Within ML-r²SCAN, Nd$_{12}$ThZr$_2$Ti$_4$Cu$_2$ (#166) is found to have a minimum plasma frequency of 1.73 eV. Within ML-r²SCAN, CaRu$_2$ (#194) is found to have a minimum plasma frequency of 4.03 eV. Within ML-r²SCAN, Nb2PdPt (P4/mmm) is found to have a minimum plasma frequency of 6.16 eV. Ta$_4$VMo$_5$ (#123) was studied in ML-r²SCAN, where its minimum plasma frequency equals 6.73 eV. Within ML-r²SCAN, CaMg$_2$Pd (#63) is found to have a minimum plasma frequency of 4.49 eV. Fe2MnPt (P2/m) was studied in ML-r²SCAN, where its minimum plasma frequency equals 4.18 eV. Within ML-r²SCAN, Ca$_6$Zr$_5$Cu$_5$Si$_2$ (#42) is found to have a minimum plasma frequency of 1.20 eV. La3IrIn (Fmmm) was studied in ML-r²SCAN, where its minimum plasma frequency equals 2.23 eV. Ca$_2$Rh$_4$AlGa$_3$ (#115) was studied in ML-r²SCAN, where its minimum plasma frequency equals 2.96 eV. Mg$_3$Ni$_8$Ir (#166) was studied in ML-r²SCAN, where its minimum plasma frequency equals 3.29 eV. Within ML-r²SCAN, La5Si4Sb6Ru10 (P3) is found to have a minimum plasma frequency of 1.25 eV. Within ML-r²SCAN, TiIrAl (#189) is found to have a minimum plasma frequency of 1.04 eV. Within ML-r²SCAN, Sr$_2$CuAg$_3$In$_4$ (#115) is found to have a minimum plasma frequency of 4.08 eV. Fe$_3$Co$_2$ (#139) was studied in ML-r²SCAN, where its minimum plasma frequency equals 6.59 eV. ZrSrFeP$_2$ (#119) was studied in ML-r²SCAN, where its minimum plasma frequency equals 1.01 eV. Within ML-r²SCAN, Al$_4$Nb$_2$Ga$_3$As$_3$ (#15) is found to have a minimum plasma frequency of 2.07 eV. Hf₅IrBi₂ (I4/mcm, #140) was studied in ML-r²SCAN, where its minimum plasma frequency equals 2.06 eV. Ba2Zn5Sn3 (Ibam) was studied in ML-r²SCAN, where its minimum plasma frequency equals 2.81 eV. Within ML-r²SCAN, ScGe$_3$ (#64) is found to have a minimum plasma frequency of 3.28 eV. Mn$_3$GaC$_2$ (#194) was studied in ML-r²SCAN, where its minimum plasma frequency equals 1.86 eV. LaFe$_5$As$_3$ (#63) was studied in ML-r²SCAN, where its minimum plasma frequency equals 1.95 eV. Within ML-r²SCAN, BaNiTiO$_3$ (#63) is found to have a minimum plasma frequency of 0.39 eV. Within ML-r²SCAN, CeSc$_4$In$_5$ (#123) is found to have a minimum plasma frequency of 1.82 eV. Within ML-r²SCAN, CuAg6Rh5 (Immm) is found to have a minimum plasma frequency of 3.25 eV. V$_3$Zn$_2$Ir$_3$ (#193) was studied in ML-r²SCAN, where its minimum plasma frequency equals 2.09 eV. Within ML-r²SCAN, CrPd12Cu3 (P-4m2) is found to have a minimum plasma frequency of 3.66 eV. Within ML-r²SCAN, Y$_2$Hf$_3$Co$_2$Ge$_8$C (#157) is found to have a minimum plasma frequency of 1.85 eV. Within ML-r²SCAN, LaCu$_2$Al$_8$ (#12) is found to have a minimum plasma frequency of 4.13 eV. CdAuSe2 (Ibam) was studied in ML-r2SCAN+rVV10, where its minimum plasma frequency equals 1.17 eV. Within ML-r²SCAN, Zr$_5$Al$_2$C$_3$ (#166) is found to have a minimum plasma frequency of 1.53 eV. Ba$_3$Al$_4$Cr$_3$N$_3$O$_8$ (#24) was studied in ML-r²SCAN, where its minimum plasma frequency equals 0.14 eV. Within ML-r²SCAN, Na$_2$Ta$_6$Ti$_7$C$_{13}$ (#9) is found to have a minimum plasma frequency of 1.51 eV.